{"compound": "BaLaCaRuO6", "space_group": "I-4", "method": "ML-r2SCAN", "hole mass (along c) [m_e]": 7}
{"compound": "CsMgRhF6", "space_group": "P-31c", "method": "ML-r2SCAN", "hole mass (along c) [m_e]": 40}
{"compound": "PrPS", "space_group": "#62", "method": "ML-r2SCAN", "hole mass (along c) [m_e]": 4}
{"compound": "Sr3SO6", "space_group": "#148", "method": "ML-r2SCAN", "hole mass (along c) [m_e]": 5}
{"compound": "Fe3CrIn2(PO4)6", "space_group": "Pca21", "method": "ML-r2SCAN+U", "hole mass (along c) [m_e]": 17}
{"compound": "Lu4VCu3Se8", "space_group": "#53", "method": "ML-r2SCAN", "hole mass (along c) [m_e]": 3.0}
{"compound": "KCu2NbS4", "space_group": "Ama2", "method": "ML-r2SCAN", "hole mass (along c) [m_e]": 2.6}
{"compound": "BaNa2Nb2O7", "space_group": "#44", "method": "ML-r2SCAN", "hole mass (along c) [m_e]": 4}